Machine-learning estimates, not calculations

With ML-predicted HSE, we obtain for the In_Hf–V_Hf complex in baddeleyite-type HfO2 an E_bind for (In_Hf–V_Hf)× formed from In_Hf′ + V_Hf• (positive = bound) of 0.62 eV.

With ML-HSE, we obtain for Br on O's site next to Hf on Ga's site in β-Ga2O3 (C2/m) an E_bind for (Br_O–Hf_Ga)•• formed from Br_O• + Hf_Ga• (positive = bound) of -0.82 eV.

With estimated HSE, we obtain for O on Ge's site next to interstitial vanadium (V, which isn't a vacancy) in diamond-cubic Ge (Fd-3m) an E_bind for neutral defects (positive = bound) of 2.16 eV.

With ML-HSE, we obtain for the Mg_Si–Si_O complex in α-quartz SiO2 an E_bind for (Mg_Si–Si_O)′ formed from Mg_Si′ + Si_O× (positive = bound) of 3.79 eV.

With surrogate HSE, we obtain for the P_O–Sn_Zn complex in wurtzite ZnO (#186) an E_bind for (P_O–Sn_Zn)•• formed from P_O× + Sn_Zn•• (positive = bound) of 0.54 eV.

With ML-estimated HSE, we obtain for Ge on Si's site next to Zn on C's site in 4H-SiC (P63mc) an E_bind for E_F at midgap (positive = bound) of 0.12 eV.

Calculations on the Fe_Al–Zn_Al complex in α-Al2O3 (#167) with ML-estimated HSE yield an E_bind for (Fe_Al–Zn_Al)× formed from Fe_Al• + Zn_Al′ (positive = bound) of 0.69 eV.

With ML-estimated HSE, we obtain for the C_Si–Hf_Si complex in orthorhombic Si2N2O (#36) an E_bind for (C_Si–Hf_Si)• formed from C_Si• + Hf_Si× (positive = bound) of 0.81 eV.

Calculations on the V_N–Li_i complex in wurtzite GaN with ML-predicted HSE yield an E_bind for neutral defects (positive = bound) of 1.3 eV.

Calculations on C on Ga's site next to Si on Ga's site in zinc-blende GaAs (F-43m) with ML-estimated HSE yield an E_bind for neutral defects (positive = bound) of 0.53 eV.

Calculations on the Li_Zr–Mn_i complex in monoclinic ZrO2 (#14) with ML-predicted HSE yield an E_bind for (Li_Zr–Mn_i)′′ formed from Li_Zr′′′ + Mn_i• (positive = bound) of 1.74 eV.

With ML-estimated HSE, we obtain for the As_O–P_O complex in bixbyite In2O3 (#206) an E_bind for neutral defects (positive = bound) of 1.93 eV.

With estimated HSE, we obtain for the V_Ga–V_In complex in monoclinic InGaZnO4 (#10) (an ordered alloy) an E_bind for neutral defects (positive = bound) of 1.03 eV.

Calculations on the In_Ti–Mn_i complex in rutile TiO2 (#136) with surrogate HSE yield an E_bind for (In_Ti–Mn_i)× formed from In_Ti′ + Mn_i• (positive = bound) of 0.22 eV.

Calculations on a P substitutional next to an interstitial vanadium atom in diamond cubic Si with ML-predicted HSE yield an E_bind for E_F at midgap (positive = bound) of -0.22 eV.

Calculations on the Cl_N–Mg_B complex in h-BN (#194) with surrogate HSE yield an E_bind for neutral defects (positive = bound) of 4.58 eV.